Output of a DFT surrogate (not calculations).

rhombohedral Rh2Ge3Se3 (space group R-3), As on the Se site | ML-r²SCAN with HSE06 band edges (remark: further charges may be stable) | (0/-1) defect level above the top of the valence band: 0.00 eV
orthorhombic magnesium antimonate (space group Pbcn), O vacancy defect | ML-DD-RSH-CAM (remark: further charges may be stable) | (0/-1) defect level above the top of the valence band: 5.13 eV
rhombohedral aluminum(III) oxide (space group R-3c), vanadium on the Al site | ML-r²SCAN with HSE06 band edges (remark: further charges may be stable) | (0/-1) defect level above the top of the valence band: 5.33 eV
orthorhombic Ti2CdO5 (space group Cmcm), Ti vacancy defect | ML-r²SCAN with HSE06 band edges (remark: further charges may be stable) | (0/-1) defect level above the top of the valence band: 1.56 eV
tetragonal Be2SrN2 (space group I4/mcm), Si on the N site | ML-r²SCAN with HSE06 band edges (remark: further charges may be stable) | (0/-1) defect level above the top of the valence band: 2.39 eV
tetragonal ZnNa2GeTe4 (space group I-4), Ge vacancy defect | ML-r²SCAN+rVV10 with HSE06 band edges (remark: further charges may be stable) | (0/-1) defect level above the top of the valence band: 1.20 eV
RbBaMnS4 (space group P21/m), Ba vacancy | ML-HSE06 (remark: further charges may be stable) | (0/-1) defect level above the top of the valence band: 0.56 eV
orthorhombic yttrium metaborate (space group Ibam), Ge on the Y site | ML-DD-RSH-CAM (remark: further charges may be stable) | (0/-1) defect level above the top of the valence band: 3.95 eV
orthorhombic CaGaO4B (space group Ccc2), Ga antisite on the B site | ML-HSE06 (remark: further charges may be stable) | (0/-1) defect level above the top of the valence band: 5.66 eV
monoclinic IrInNa2S4 (space group P2/m), Ir vacancy defect | ML-HSE06 (remark: further charges may be stable) | (0/-1) defect level above the top of the valence band: 0.68 eV
rhombohedral LiHf2As3O12 (space group R-3c), Nb on the Hf site | ML-HSE06 (remark: further charges may be stable) | (0/-1) defect level above the top of the valence band: 4.33 eV
cubic NbLi3S4 (space group P-43m), Li antisite on the Nb site | ML-HSE06 (remark: further charges may be stable) | (0/-1) defect level above the top of the valence band: 1.98 eV
triclinic Sn2HfNa2O7 (space group P-1), N on the O site | ML-DD-RSH-CAM (remark: further charges may be stable) | (0/-1) defect level above the top of the valence band: 3.67 eV
CuZnGaSe3 (space group Cm), Cu vacancy | ML-HSE06 (remark: further charges may be stable) | (0/-1) defect level above the top of the valence band: 0.07 eV
tetragonal silver gallium disulfide (space group P4_2/mbc), S antisite on the Ag site | ML-DD-RSH-CAM (remark: further charges may be stable) | (0/-1) defect level above the top of the valence band: 1.02 eV
trigonal TiCdTeO6 (space group P312), Al on the Ti site | ML-DD-RSH-CAM (remark: further charges may be stable) | (0/-1) defect level above the top of the valence band: 1.89 eV